Approximate values from a learned model for materials that may not exist (not simulated directly)

Calculations on YBiOTe₂ (P4/nmm) with ML-r2SCAN+rVV10 yield a hole effective mass m_h* of 0.21 m₀. With ML-r2SCAN+D3, we obtain for amorphous Se₇₈S₁₅As₇ (remark: a learned potential made the glass) a predicted electronic gap not counting tail states of 1.7 eV.